Estimates for ideal, clean interfaces

When a film of ZrRh<sub>3</sub>(110) (Pm-3m) on Na<sub>2</sub>O(110) (Fm-3m) is calculated with ML-predicted r²SCAN+rVV10 (remark: this method failed a lab check: work of separation), the ideal work of separation (W<sub>sep</sub>) is 2.7 J/m^2.

We ran ML-predicted r²SCAN+rVV10 on a film of V<sub>8</sub>N(110) (P4<sub>2</sub>/mnm) on CdSe(100) (F-43m) (remark: this method failed a lab check: work of separation) and found that its ideal work of separation (W<sub>sep</sub>) is 2.71 J/m^2.

When a film of TiIr<sub>3</sub>(110) (Pm-3m) on HfGe<sub>2</sub>(010) (Cmcm) is calculated with ML-predicted r²SCAN+rVV10, the ideal work of separation (W<sub>sep</sub>) is 5.16 J/m^2.

When a film of Hf<sub>3</sub>Ge<sub>2</sub>(110) (P4/mbm) on TaB<sub>2</sub>(10-12) (P6/mmm) is calculated with ML-predicted r²SCAN+rVV10, the ideal work of separation (W<sub>sep</sub>) is 4.14 J/m^2.

We ran ML-predicted r²SCAN+rVV10 on a film of CuCrO<sub>2</sub>(1-102) (R-3m) on PtP<sub>2</sub>(100) (Pa-3) and found that its ideal work of separation (W<sub>sep</sub>) is 1.28 J/m^2.

When the Au(001)–SiO<sub>2</sub>(0001) (quartz type) interface is calculated with ML-predicted r²SCAN+rVV10 (remark: this method failed a lab check: a work of adhesion's change between two substrates), the separation work is 0.35 J/m^2.

When a film of Yb(100) (Fm-3m) on Pd(111) (Fm-3m) is calculated with ML-predicted r²SCAN+rVV10, the ideal work of separation (W<sub>sep</sub>) is 3.63 J/m^2.

We ran ML-predicted r²SCAN+rVV10 on a film of LaAlO<sub>3</sub>(10-14) (R-3c) on BaPbO<sub>3</sub>(100) (Imma) and found that its ideal work of separation (W<sub>sep</sub>) is 1.75 J/m^2.